Estimated by a model fitted to DFT

According to surrogate r2SCAN+rVV10, orthorhombic CrB(010) covered by tetragonal Zr2Si(001) has a work of separation of 5.53 J/m².